Machine-learning estimates, not calculations

LaScO3(100) covered by MoO3(100) | estimated r2SCAN+rVV10 | work of separation W_sep: 0.6 J/m²
MgTi2O5(110) covered by CaSb2O6(10-12) | estimated r2SCAN+rVV10 | work of separation W_sep: 1.4 J/m²
Fm-3m YB12(111) on R-3 CaSnF6(01-12) | estimated r2SCAN+rVV10 (remark: this method failed a lab check: work of separation) | work of separation W_sep: 0.7 J/m²
Mg3P2(110) covered by PrMg2(110) | estimated r2SCAN+rVV10 (remark: this method failed a lab check: work of separation) | work of separation W_sep: 1.7 J/m²
C2/m TaTe2(20-1) on Pm-3m PrHg(111) | estimated r2SCAN+rVV10 | work of separation W_sep: 1.4 J/m²
Pnma SrSnO3(010) on I4/m Ba2CaWO6(001) | estimated r2SCAN+rVV10 | work of separation W_sep: 3.1 J/m²